Rough figures, taken from calculations and perturbed at random

formula & symmetry & system & method & remark & result \\
\hline
cubic diamond (carbon) & - & pair made of Be on a lattice site and N on a lattice site & approximate HSE06 & - & (+/0) donor level above the valence band -0.12 eV \\
wurtzite aluminum nitride & - & pair made of Hf replacing Al and O replacing N & approximate HSE06 & - & (0/−) acceptor level above the valence band 4.84 eV \\
HfZrO4 & Pc & Ga on Hf's site next to N on O's site, an ordered alloy & approximate HSE06 & Ga_Hf–N_O(-4) can rearrange into a lower defect; some electrons of Ga_Hf–N_O(-4) may be the host's own; the host may rearrange around Ga_Hf–N_O(-4) & (2−/4−) transition level above the valence band 5.87 eV \\
bixbyite In2O3 & Ia-3 & Ga on In's site next to Ti on In's site & approximate HSE06 & - & (2+/+) double donor level above the valence band 0.1 eV \\